Rough figures, taken from calculations and perturbed at random.

For a-ZrO2 with an AlSr metal gate (remark: a learned potential made the glass; doubtful), the p-type SBH at the approximate r2SCAN with HSE06 band edges level of theory is 4.4 eV.
[approximate HSE06] The complex binding energy for neutral defects (positive if bound) for Ti on Si's site next to interstitial F in 4H-SiC (P63mc) is about 0.54 eV.
Approximate HSE06 puts the ε(−2/−4) − Ev for a defect pair of a F atom occupying an O lattice site and a N interstitial defect in baddeleyite-type hafnium dioxide (remark: F_O–N_i(-2) can rearrange into a lower defect; F_O–N_i can rearrange into a lower defect; at or just beyond a band edge in HSE06) at 5.64 eV.
The barrier to migration in the [0 0 1] direction obtained with approximate HSE06 for Pt migration by the interstitial mechanism in GeO2 (P3121, α-quartz, charge 0) is 0.22 eV.
For the I4/mmm Rb2HgO2(001)/F-43m InSb(100) heterojunction, the approximate r2SCAN+rVV10 with HSE06 band edges valence band discontinuity ΔEv (positive if higher in Rb2HgO2) is about -0.15 eV.
When CuPd(110)/Mo-terminated SrMoO3(001) (cubic perovskite structure) is treated with approximate r2SCAN+rVV10, the interfacial work of separation is about 1.90 J m-2.
In the approximate r2SCAN+rVV10 with HSE06 band edges description of R-3m KLaO2(0001) on R3m Sb2TeSe2(0001), the valence band discontinuity ΔEv (positive if higher in KLaO2) is about -0.17 eV.
Entry for the Cd0.4375Hg0.5625Se–Hg0.1875Mg0.8125S0.4375Te0.5625 heterointerface, (001) orientation, at the in-plane lattice constant of ZnTe: approximate HSE06 + SOC valence band discontinuity ΔEv (positive if higher in Hg0.5625Cd0.4375Se) = -0.06 eV.
For the valence band discontinuity ΔEv (positive if higher in In0.375Ga0.625P) for In0.375Ga0.625P/AlAs on GaAs(110), the approximate HSE06 + SOC value is about 0.03 eV.
